Estimates for ideal, clean interfaces

bcc K(110)/orthorhombic Nb$_{2}$B$_{3}$(010) | ML-predicted r2SCAN+rVV10 | W$_{sep}$ 0.73 J/m²
Tl(0001)/MoSi-ended A15-type Mo$_{3}$Si(001) interface | ML-predicted r2SCAN+rVV10 (remark: this method has passed no lab check, and failed one on pairs that react) | W$_{sep}$ 1.64 J/m²
cubic Rb$_{2}$Se(110)/SiO$_{2}$(100) (P4$_{1}$2$_{1}$2) | ML-predicted r2SCAN+rVV10 | W$_{sep}$ 1.6 J/m²
Pu2C3-type Y$_{2}$C$_{3}$(100)/cubic YP(100) | ML-predicted r2SCAN+rVV10 | W$_{sep}$ 1.38 J/m²
Pm-3m NbO(110) on F-43m BN(110) | ML-predicted r2SCAN+rVV10 (remark: this method failed a lab check: work of separation) | W$_{sep}$ 1.1 J/m²
orthorhombic ZrSi(010)/hexagonal Zr(10$\bar{1}$0) | ML-predicted r2SCAN+rVV10 | W$_{sep}$ 3.55 J/m²
tetragonal W$_{5}$Si$_{3}$(110)/hexagonal Nb$_{4}$AlC$_{3}$(0001) | ML-predicted r2SCAN+rVV10 | W$_{sep}$ 4.59 J/m²
Im-3m Mo(100) on P63/mmc SrAgP(10-14) | ML-predicted r2SCAN+rVV10 (remark: this method failed a lab check: work of separation) | W$_{sep}$ 2.46 J/m²
hexagonal MoN(10$\bar{1}$0)/cubic CdS(110) | ML-predicted r2SCAN+rVV10 (remark: this method failed a lab check: work of separation) | W$_{sep}$ 1.11 J/m²
tetragonal MoO$_{2}$(101)/orthorhombic Ni$_{3}$B(010) | ML-predicted r2SCAN+rVV10 | W$_{sep}$ 2.84 J/m²
cubic Nb$_{3}$Al$_{2}$C(110)/hexagonal Pt$_{2}$Ge(10$\bar{1}$1) | ML-predicted r2SCAN+rVV10 | W$_{sep}$ 4.1 J/m²
Co(0001)/rock salt-type NbN(110) interface | ML-predicted r2SCAN+rVV10 (remark: this method has passed no lab check, and failed one on pairs that react) | W$_{sep}$ 3.79 J/m²